Estimated by a model fitted to DFT

Q: What does surrogate r2SCAN+rVV10 give for VN(100) covered by NiAl(111)?
A: The work per unit area to separate the interface into two free surfaces is 2.3 J/m^2.